Machine-learning estimates for known or invented materials (not calculations):

Calculations on CuPd(110)/Sr-terminated orthorhombic perovskite-type SrHfO3(101) with ML-r2SCAN+rVV10 with HSE06 band edges yield a Schottky barrier to the conduction band of 3.06 eV.

Calculations on TiN(001)/HfO2(−111) (baddeleyite type) with ML-r2SCAN+rVV10 with HSE06 band edges yield a Schottky barrier to the conduction band of 1.28 eV.

With ML-r2SCAN+rVV10 with HSE06 band edges, we obtain for Pd(111) on LiF(001) (rock salt structure) a Schottky barrier to the conduction band of 6.60 eV.

With ML-r2SCAN+rVV10 with HSE06 band edges, we obtain for Al(111)/β-NaFeO2-type MgSiN2(100) a Schottky barrier to the conduction band of 2.68 eV.